Estimates, from a fitted model

ML-estimated highest optical phonon frequency [meV]
zinc hafnium oxide (ZnHfO3) 86.9
HoZnAsO 57.9
SiH12I3N3O14 410
erbium zirconium oxide (Er2Zr2O7) 97.4
niobium gallium palladium oxide (NbGaPdO6) 98.1
SnCl4 49.8
PbI4 19.3
Ca0.07Ba0.93TiGeO5 112